Surrogate-model predictions

Compound  Functional  Remark  Work of separation [J/m²]
P-4m2 AlInP2(100) [zincblende (110)] on I-42m Cu2CdGeSe4(001)  ML-estimated r2SCAN+rVV10  -  0.6
C2/m Nb2Se(100) on P-4m2 AlInAs2(100) [zincblende (110)]  ML-estimated r2SCAN+rVV10  this method failed a lab check: work of separation  1
In(101)/RuB₂(110)  ML-estimated r2SCAN+rVV10  this method has passed no lab check, and failed one on pairs that react  1.8
AuZn(111)/Mg₃Sb₂(0001) interface  ML-estimated r2SCAN+rVV10  this method failed a lab check: work of separation  1.9
Ti₂GaN(0001)/MgAl₂C₂(0001) interface  ML-estimated r2SCAN+rVV10  this method failed a lab check: work of separation  3
HoRh(111)/IrSi(101) interface  ML-estimated r2SCAN+rVV10  -  3.6
CrSBr(001)/LaOS(111) interface  ML-estimated r2SCAN+rVV10  -  0.3
Nb₅Se₄(110)/BaI₂(101) interface  ML-estimated r2SCAN+rVV10  this method failed a lab check: work of separation  0.6
AuZn(110)/PtSi(100) interface  ML-estimated r2SCAN+rVV10  -  2.5
LaSb(100)/HfB₂(101̄1) interface  ML-estimated r2SCAN+rVV10  -  2.1
V₃B₂(110)/BaHfN₂(001) interface  ML-estimated r2SCAN+rVV10  this method failed a lab check: work of separation  1.8
Pm(0001)/HoTl(100) interface  ML-estimated r2SCAN+rVV10  -  2.3
Ce(001)/Al-ended Ti₂AlC(0001)  ML-estimated r2SCAN+rVV10  this method has passed no lab check, and failed one on pairs that react  2.4
SmSF(001)/Sr₂ZnN₂(001) interface  ML-estimated r2SCAN+rVV10  -  1
I4/mcm Ta2Si(211) on I4/mcm Fe2B(101)  ML-estimated r2SCAN+rVV10  -  4.3
In(101)/PtSn₂(111) interface  ML-estimated r2SCAN+rVV10  -  1
P-62m Pd2Ge(10-10) on I4/m Hf5Te4(110)  ML-estimated r2SCAN+rVV10  -  1.9
ZrSi₂(021)/Bi₂O₃(101̄) interface  ML-estimated r2SCAN+rVV10  this method failed a lab check: work of separation  0.8
Cmcm TiSi2(001) on P-62m Pd2Si(10-10)  ML-estimated r2SCAN+rVV10  -  3.1
BaZrN₂(001)/ScAlO₃(100) interface  ML-estimated r2SCAN+rVV10  -  1
Ga₂AsP(112) [zincblende (110)]/LaAsTe(001) interface  ML-estimated r2SCAN+rVV10  -  0.6
NiAl(110)/Zr₃GeO₈(103) interface  ML-estimated r2SCAN+rVV10  this method failed a lab check: work of separation  1.9
CuAlSe₂(110)/MgI₂(011̄1) interface  ML-estimated r2SCAN+rVV10  -  0.2
Ac(110)/KNO₃(112̄0) interface  ML-estimated r2SCAN+rVV10  this method failed a lab check: work of separation  1.1
TaGe₂(101̄1)/RbI(100) interface  ML-estimated r2SCAN+rVV10  this method failed a lab check: work of separation  0.3
Fm-3m YH2(111) on R-3c Fe2O3(01-12)  ML-estimated r2SCAN+rVV10  this method failed a lab check: work of separation  1.8
I4/m Nb4N5(100) on Fm-3m Pt(100)  ML-estimated r2SCAN+rVV10  -  3.2
AgMg(110)/MoSi₂(101)  ML-estimated r2SCAN+rVV10  this method has passed no lab check, and failed one on pairs that react  2.2
In(101) on B-ended ReB2(0001) (rhenium diboride structure)  ML-estimated r2SCAN+rVV10  this method has passed no lab check, and failed one on pairs that react  1.1
Fm-3m TiC(100) on R-3c LaCuO3(11-20)  ML-estimated r2SCAN+rVV10  -  2.7
BaZrN₂(001)/Co₃O₄(100) interface  ML-estimated r2SCAN+rVV10  -  2.9
Li₂Se(111)/GeSe(001) interface  ML-estimated r2SCAN+rVV10  -  0.3